Rough figures, taken from calculations and perturbed at random

{"formula": "w-AlN", "case": "Be on Al's site next to Sc on Al's site", "xc": "approximate HSE06", "complex binding energy with E_F at the valence band's top [eV]": -0.31}
{"formula": "wurtzite ZnO", "case": "Cu at a site normally held by Zn next to the S-on-O substitution", "xc": "approximate HSE06", "remark": "Cu_Zn–S_O can rearrange into a lower defect", "binding energy, neutral complex from neutral partners [eV]": 0.54}
{"formula": "wurtzite GaN", "sg": "P63mc", "case": "Mg_Ga-Mn_Ga pair", "xc": "approximate HSE06", "stabilization energy of the pair in Mg_Ga(-1) + Mn_Ga(0) → Mg_Ga–Mn_Ga(-1) [eV]": -0.14}
{"formula": "β-Ga2O3", "case": "F_O-Fe_Ga pair", "xc": "approximate HSE06", "binding energy of the complex formed via F_O(+1) + Fe_Ga(+1) → F_O–Fe_Ga(+2) [eV]": -0.37}